{"compound": "Ti3In", "space_group": "Pm-3n", "system": "Ti hopping between interstitial positions, path: the easiest", "method": "ML-r²SCAN on a learned potential's paths", "migration energy [eV]": 0.25}